{"formula": "Mg2ZrO4", "sg": "#12", "xc": "ML-r²SCAN", "hole eff. mass [mₑ]": 1.9}
{"formula": "PbYLiTeSe2", "sg": "#63", "xc": "ML-r²SCAN+rVV10", "hole eff. mass [mₑ]": 0.5}